Surrogate-model predictions

tetragonal Nb5Ge3(110) on a tetragonal MoO2(001) substrate by ML-predicted r²SCAN+rVV10 => ideal work of separation 3.2 J m-2
orthorhombic Pd3B(010) on a C15 HfMo2(111) substrate by ML-predicted r²SCAN+rVV10 => ideal work of separation 5.1 J m-2
cubic Ta3Al2C(110) on a cubic BaO(100) substrate by ML-predicted r²SCAN+rVV10 (remark: this method failed a lab check: work of separation) => ideal work of separation 1.8 J m-2
fcc Pt(111) on an orthorhombic Ag2BaSnSe4(010) substrate by ML-predicted r²SCAN+rVV10 (remark: this method failed a lab check: work of separation) => ideal work of separation 1.7 J m-2
hexagonal MoC(10-10) on an aragonite-type LaBO3(011) substrate by ML-predicted r²SCAN+rVV10 (remark: this method failed a lab check: work of separation) => ideal work of separation 0.6 J m-2
cubic Li2Te(111) on a hexagonal Ba4Ta2O9(0001) substrate by ML-predicted r²SCAN+rVV10 => ideal work of separation 0.9 J m-2
Ru(0001)/orthorhombic perovskite-type LaGaO3(010) stack by ML-predicted r²SCAN+rVV10 (remark: this method failed a lab check: a work of adhesion's change between two substrates) => ideal work of separation 2.2 J m-2
I4/mmm WSi2(101) on Pnma BaCu2Se2(001) by ML-predicted r²SCAN+rVV10 (remark: this method failed a lab check: work of separation) => ideal work of separation 2.1 J m-2
zinc-blende ZnTe(100) on a stannite Cu2CdGeTe4(001) substrate by ML-predicted r²SCAN+rVV10 => ideal work of separation 0.7 J m-2
cubic SrTl(110) on a hexagonal NbSi2(10-10) substrate by ML-predicted r²SCAN+rVV10 => ideal work of separation 1.9 J m-2
Ni(001) on AlN(10−10) (wurtzite structure) by ML-predicted r²SCAN+rVV10 (remark: this method failed its lab check) => ideal work of separation 2.8 J m-2
cubic YSe(100) on a tetragonal CdAs2(100) substrate by ML-predicted r²SCAN+rVV10 (remark: this method failed a lab check: work of separation) => ideal work of separation 1.2 J m-2